Source of all values: a machine-learned model estimating the named method's output, not calculations or measurements. Some random noise has been added.

The pair binding energy (neutral charge states, negative if unbound) for the 1NN complex of W on the Si sublattice with an interstitial Fe atom in SiGe (F-43m), according to ML-HSE06, is about 2.1 eV.
For the relaxed work of adhesion of the interface between RuAl(110) and spinel-type MgAl2O4(001) containing a sheet density of 1.4e15 N atoms per cm² (remark: this method failed a lab check: a work of adhesion's change between two substrates), ML-r2SCAN+rVV10 yields 0.3 J/m².
In the ML-r2SCAN+rVV10 description of the interface between Ag(111) and baddeleyite-type ZrO2(111) containing 1.0e15 atoms/cm² of F (remark: this method failed a lab check: a work of adhesion's change between two substrates), the relaxed work of adhesion is 1.4 J/m2.
The entry for the 1NN complex of the B_Si substitutional defect with F on the O sublattice in orthorhombic Si2N2O (remark: all defects neutral) records the ML-HSE06 defect-defect binding energy as about 6.08 eV.
The ML-r2SCAN dopant segregation energy for Se occupying one Si site in the interfacial region of IrO2/Si(111) (remark: an idealized interface) is about -3.0 eV.
ML-HSE06 puts the binding energy of the added interstitial for an extra Ta atom between lattice sites added to the vacancy-centred BV cluster in Si (Fd-3m) (remark: all defects neutral) at 4.0 eV.
The ML-r2SCAN functional places the interface segregation energy for the TiGa3/Si(001) heterointerface hosting a single Se atom replacing Si (remark: an idealized interface) at -1.59 eV.
The ML-r2SCAN functional places the relaxed film-substrate work of separation for an interface holding 4.7 C atoms per square nanometre between Bi(0001) and MgO(001) (rock salt structure) (remark: not checked against measurements) at 0.3 J/m².
Modelling an interstitial Hf atom at an interface site in the Sn/Ge(111) stack (remark: an idealized interface) with ML-r2SCAN, one finds that the segregation energy (final minus initial energy as the dopant leaves the semiconductor interior for the best interface site) is about -2.41 eV.
Method: ML-r2SCAN; property: minimum segregation energy (interface minus semiconductor interior, at the most favourable site); structure: one Au atom in an interstitial position at the interface that Si(110) forms with W (remark: an idealized interface); value: -2.5 eV.
Density functional theory with ML-HSE06 puts the neutral-state binding energy for Br at a site normally held by O immediately neighbouring Au occupying one La site in rhombohedral LaAlO3 at 5.32 eV.
As for RuAl(110) deposited over 7.5 atoms of S per square nanometre on Sr-ended orthorhombic perovskite-type SrHfO3(101) (remark: this method failed a lab check: a work of adhesion's change between two substrates), the interfacial work of separation (both surfaces relaxed, impurity retained by the one that binds it more strongly) with ML-r2SCAN+rVV10 comes out at about 0.6 J/m2.
The value we adopt for the ML-HSE06 pairing energy (isolated neutral defects minus neutral pair, positive if bound) of the nearest-neighbour configuration of a single In atom replacing Ge and Au occupying one Ge site in SiGe is 0.11 eV.
For the dopant segregation energy (best interface site relative to the semiconductor interior, negative if the interface is preferred) for NiB on Si(110) with substitutional Ge on the Si site at the interface (remark: an idealized interface), the ML-r2SCAN value is about 0.00 eV.
Evaluating the relaxed adhesion energy (work per area to split the interface, minimized over which surface keeps the impurity) for K(110) bonded to LaB6(111) (calcium hexaboride structure) with B at an areal density of 13.4 nm^-2 in between (remark: not checked against measurements) with ML-r2SCAN gives about 1.7 J/m².
Here the film-substrate work of separation (including relaxation, with the impurity remaining on the surface where it is more stable) for the Ce(001)/Zr-ended ZrB2(0001) (aluminium diboride structure) interface after the addition of 1.2e15 atoms/cm² of O (remark: this method has passed no lab check, and failed one on pairs that react) is given by ML-r2SCAN+rVV10 as 3.0 J/m².
